Predictions of a model fitted to DFT for materials that may not exist (not calculations).

Q: What does ML-r2SCAN+U and HSE06 give for CaCoAsPO7 (Pmma)?
A: The ε∞ is 3.1.

Q: What does ML-r²SCAN give for Ba7H12F2 (P-6)?
A: The ε∞ is 3.5.

Task: estimate the ML-r²SCAN result for Al9Si2O16(BO3) (Cm).
Answer: ε∞ 2.7

Task: estimate the ML-HSE result for Au2HfS3 (P-1).
Answer: ε∞ 8.0

Task: estimate the ML-r2SCAN and r2SCAN+rVV10 result for Cd4Ge2Te3Se6 (C2/m).
Answer: ε∞ 9

Task: estimate the ML-r²SCAN result for CsBa2Sr2Ca2H5S4 (Ccce).
Answer: clamped-ion permittivity ε∞ computed with the r2SCAN functional 4.0

Task: estimate the ML-HSE result for CsLi6BiO6 (Cm).
Answer: ε∞ 3.3

Q: What does ML-HSE give for Y2MgTl2Zn3Se8 (Cc)?
A: The ε∞ is 6.5.

Q: What does ML-HSE give for Nd4Si2O7S3 (I41/amd)?
A: The ε∞ is 4.6.

Q: What does ML-HSE give for Mn5Fe2Sn5S16 (Cc)?
A: The ε∞ is 8.

Q: What does ML-HSE give for SiTa2O6 (P42/mnm)?
A: The ε∞ is 6.0.

Task: estimate the ML-HSE result for SrAgSeF (P4/mbm).
Answer: ε∞ 5.0

Task: estimate the ML-r²SCAN result for Al2IrO6 (P321).
Answer: ε∞ 10

Task: estimate the ML-r2SCAN and r2SCAN+rVV10 result for RbLaSe2 (R-3m).
Answer: ε∞ 4.8

Q: What does ML-r²SCAN give for RbI (Cmc21)?
A: The ε∞ is 2.7.

Q: What does ML-r2SCAN and r2SCAN+rVV10 give for Cu2GaZrSe4 (P-1)?
A: The ε∞ is 11.

Task: estimate the ML-r2SCANh result for K2Ba5Nb8O26 (C2/m).
Answer: ε∞ 4.2

Task: estimate the ML-r²SCAN result for La2Mg3InGe4PbN11 (P-1).
Answer: clamped-ion permittivity ε∞ computed with the r2SCAN functional 6.3

Task: estimate the ML-HSE result for Ca7Hf(YO3)6 (R-3).
Answer: ε∞ 3.4

Q: What does ML-r²SCAN give for K2UO4 (I212121)?
A: The clamped-ion permittivity ε∞ computed with the r2SCAN functional is 3.5.

Q: What does ML-HSE give for MgGaAlTe4 (I-4)?
A: The ε∞ is 6.9.

Task: estimate the ML-HSE result for ZnTiSi2O7 (C2).
Answer: ε∞ 3.5

Task: estimate the ML-r²SCAN result for MgZn4Te5 (P3m1).
Answer: clamped-ion permittivity ε∞ computed with the r2SCAN functional 7.0

Task: estimate the ML-HSE result for Ba2TiNb2MoO12 (P3).
Answer: ε∞ 3.8